{"compound": "intermetallic LiCuIn₄ (110) surface", "space_group": "I422", "method": "ML-DFT (r2SCAN)", "surface energy [J/m2]": 0.5}
{"compound": "Tm2Lu6In3GaPd8", "space_group": "Pmm2", "system": "neutral In vacancy, In-rich", "method": "ML-DFT (r2SCAN)", "defect formation energy [eV]": 2.5}
{"compound": "LaScO3/PbTiO3 on GdScO3(001)", "method": "an ML model of a dielectric-dependent hybrid with spin–orbit coupling", "remark": "this method failed a lab check", "electron barrier from the first layer into the second [eV]": -2.8}
{"compound": "intermetallic PtAl₂Sc₆", "space_group": "P-62m", "method": "ML-DFT (r2SCAN)", "shear modulus [GPa]": 42}
{"compound": "C20H20MgF6O4P", "space_group": "I-4", "method": "ML-r2SCAN+rVV10", "mean electron mass [m_e]": 8}
{"compound": "intermetallic Fe₆RhIr", "space_group": "C2/m", "method": "ML-DFT (r2SCAN)", "plasma frequency [eV]": 4.9}
{"compound": "molybdenum diselenide monolayer/Ti₃C₂Cl₂ interface", "method": "ML-r2SCAN+rVV10", "unrelaxed work of separation [J/m²]": 0.3}
{"compound": "YPt3 on Ge(111)", "method": "ML-r2SCAN with HSE06 band edges", "remark": "this method failed a lab check", "electron barrier [eV]": 0.7}
{"compound": "VPdSi (vanadium palladium silicide)", "space_group": "Pnma", "system": "neutral missing vanadium atom, in the vanadium-rich limit", "method": "ML-DFT (r2SCAN)", "defect formation energy [eV]": 2.1}
{"compound": "Zn₂TeSe", "space_group": "I-42d", "system": "Al dopant on a Zn site", "method": "ML-hybrid DFT (HSE06)", "remark": "further charges may be stable", "transition level above valence band (+1/0) [eV]": 2.3}
{"compound": "Ti3Pt5 on AlN(10-10)", "method": "ML-r2SCAN with HSE06 band edges", "remark": "this method failed a lab check", "electron barrier [eV]": 2.8}
{"compound": "ScInP₂Se₃S₅", "space_group": "C2/c", "method": "ML-r2SCAN+rVV10", "bulk modulus [GPa]": 21}